Learned estimates of DFT results for known or invented materials (not simulated directly)

chalcopyrite CuAlTe2, Fe-for-Cu substitution (FeCu) | ML-r2SCAN, against HSE06's band edges | defect's deepest level, from the nearer band edge: 0.8 eV
BiLaO3 [P2_1/c, no. 14] | ML-r2SCAN shifted to the HSE06 gap + spin-orbit coupling | efficiency of an ideal solar cell 0.5 μm thick by direct absorption: 1 %